Learned estimates of DFT results for known or invented materials

ML-DFT (r2SCAN) run on BaLaCu10 (Pmmm, no. 47) finished: Im ε_inter at ħω = 3 eV = 9.9
ML-GW (G0W0 from HSE06) run on Na2Cu2ZrO4 (P1) finished: estimated spin-orbit-corrected direct band-gap energy = 3.26 eV